Surrogate-model predictions

alpha-quartz SiO2 (space group P3221), single P atom replacing Si immediately neighbouring C at an interstitial site
functional: ML-estimated HSE06
remark: shallow levels aren't counted
transition level below conduction band (+2/+1): 5.91 eV